Surrogate-model predictions

| Crystal | Method | Remark | Ideal work of separation [J/m2] |
|---|---|---|---|
| copper indium diselenide (110) covered by lead fluoride (110) | surrogate r2SCAN+rVV10 | - | 0.62 |
| triclinic HZO(001) [baddeleyite (001)] covered by Cu<sub>3</sub>Au(100) | surrogate r2SCAN+rVV10 | this method failed a lab check: work of separation | 1.47 |
| Hf<sub>5</sub>Si<sub>3</sub>(10-11) covered by body-centered cubic tungsten(110) | surrogate r2SCAN+rVV10 | - | 4.33 |
| hexagonal molybdenum disulfide (0001) covered by calcium titanate (010) | surrogate r2SCAN+rVV10 | - | 0.52 |
| Pnma NdRhO3(100) on P-4m2 Ga2AsP(112) [zincblende (110)] | surrogate r2SCAN+rVV10 | - | 1.84 |
| Pm-3m YPt3(100) on F-43m CuI(110) | surrogate r2SCAN+rVV10 | this method failed a lab check: work of separation | 1.54 |
| TbHg(100) covered by titanium carbide (100) | surrogate r2SCAN+rVV10 | - | 2.63 |
| calcium chromate (100) covered by beryllium selenide (111)A | surrogate r2SCAN+rVV10 | - | 1.09 |
| tungsten disilicide (001) (molybdenum disilicide type)–CuAu(101) interface | surrogate r2SCAN+rVV10 | this method has passed no lab check, and failed one on pairs that react | 2.78 |
| SrN<sub>6</sub>(113) covered by CaZnF<sub>4</sub>(101) | surrogate r2SCAN+rVV10 | - | 0.97 |
| Fm-3m SrF2(111) on Cmcm TlI(010) | surrogate r2SCAN+rVV10 | - | 0.25 |
| Cu<sub>6</sub>Sn<sub>5</sub>(100) covered by Fe<sub>3</sub>Al<sub>2</sub>Si<sub>4</sub>(010) | surrogate r2SCAN+rVV10 | - | 2.16 |
| silver aluminum sulfide (101) covered by strontium cyanamide (01-12) | surrogate r2SCAN+rVV10 | - | 0.77 |
| aluminum nitride (10-10) covered by lead bromide (100) | surrogate r2SCAN+rVV10 | - | 0.71 |
| gallium phosphide (111)B covered by antimony(0001) | surrogate r2SCAN+rVV10 | this method failed a lab check: work of separation | 0.64 |
| P-3m1 ZrS2(0001) on C2/m AlNbO4(20-1) | surrogate r2SCAN+rVV10 | - | 0.24 |